Q: What does ML-r²SCAN give for La13Cd3Co3B6W2 (C2)?
A: The B0 is 51.3 GPa.

Q: What does ML-r²SCAN give for Te in Cu at 500 K?
A: The free energy of grain boundary segregation is -0.96 eV.

Q: What does ML-r2SCAN+rVV10 with HSE06 band edges give for SrSnO3 (010) [Pnma] with a FePd (001) [P4/mmm] overlayer (remark: this method failed a lab check)?
A: The Schottky barrier height for electrons is 0.29 eV.

Q: What does ML-r²SCAN give for Mg2Ga4Si5O18 (Cccm)?
A: The estimated energy band gap is 4.81 eV.

Task: estimate the ML-r2SCAN+rVV10 result for amorphous In12Sb5Te83 (remark: a learned potential made the glass).
Answer: modulus of elasticity 21.0 GPa

Q: What does ML-r²SCAN give for a TaCr2/GaSb (110) Schottky contact?
A: The interfacial energy σ is 1.07 J m⁻².

Q: What does an ML model of a dielectric-dependent hybrid+SOC give for β-(Al0.375Ga0.625)2O3/β-Al1.25In0.25Ga0.5O3, (010) orientation, at the in-plane lattice constant of β-Al1.25Ga0.75O3 (remark: this method failed a lab check)?
A: The conduction band step from β-Al0.75Ga1.25O3 to β-Al1.25In0.25Ga0.5O3 is -0.11 eV.

Task: estimate the ML-r2SCAN+U result for Zn2Fe2O7 (Imma) (remark: without LO-TO splitting).
Answer: top zone-centre optical mode 755 cm^-1

Task: estimate the ML-r²SCAN result for Yb3Si5 on InAlAs2(110).
Answer: interfacial energy σ 0.13 J m⁻²

Task: estimate the ML-r²SCAN result for a neutral vacancy on the osmium sublattice (V_{Os}) in hexagonal osmium diboride (Os-rich).
Answer: E_f 2.72 eV

Task: estimate the ML-r²SCAN result for non-crystalline 91GeO2–9HfO2 (mol%) (remark: a learned potential made the glass).
Answer: dielectric constant κ (static) 6.48

Task: estimate the ML model of a dielectric-dependent hybrid+SOC result for LaAl0.5Sc0.5O3/AgNbO3, (001) orientation, at the in-plane lattice constant of Ca0.5Pb0.5Zr0.5Ge0.5O3 (remark: this method failed a lab check).
Answer: valence band step from AgNbO3 to LaAl0.5Sc0.5O3 -0.91 eV

Task: estimate the ML-r2SCAN+rVV10 result for bilayer SrSbSe2F (remark: this method failed a lab check).
Answer: W_sep 0.341 J m⁻²

Q: What does ML-r²SCAN give for CsAlSe2 (I4/mcm) (temperature: 300)?
A: The average LTC at 300 K excluding isotope scattering, from r2SCAN Boltzmann transport calculations is 2.31 W/(m K).

Q: What does ML-r²SCAN give for Ba3Zn6In2Mo (R3m)?
A: The plasma frequency ωp is 2.31 eV.

Task: estimate the ML-r²SCAN result for Cr3Se4 (R-3).
Answer: electrical resistivity at 300 K 141 uOhm cm

Q: What does ML-r2SCAN+rVV10 give for tantalum trisulfide (P2_1/m) (remark: without LO-TO splitting)?
A: The top zone-centre optical mode is 494 cm^-1.

Task: estimate the ML-r²SCAN result for SrCrSO6 (C2).
Answer: estimated energy band gap 0.80 eV

Q: What does ML-r2SCAN+rVV10 with HSE06 band edges give for Sr3As4 (010) [Fdd2]/SmSI (0001) [R-3m] (remark: 4f levels left out)?
A: The valence band step from SmSI to Sr3As4 is 2.42 eV.

Task: estimate the ML-r²SCAN result for the Pt–Ga antisite pair in Pt5Ga3 (Pbam) (charge: 0).
Answer: site-exchange energy for two neighboring atoms 1.10 eV

Q: What does ML-r²SCAN give for Tl2Sr2TiNb2O10 (R-3) (remark: without LO-TO splitting)?
A: The top zone-centre optical mode is 857 cm^-1.

Q: What does ML-r2SCAN+U give for the (110) surface of SrTiO3 (Pm-3m)?
A: The specific surface energy is 1.27 J m⁻².

Q: What does ML-r²SCAN give for Bi2CoIrSe2 (P2_1)?
A: The ion-clamped dielectric constant (r²SCAN) is 25.2.

Task: estimate the ML-HSE06+D3 result for NiCeI (R3m) (remark: without LO-TO splitting).
Answer: top zone-centre optical mode 231 cm^-1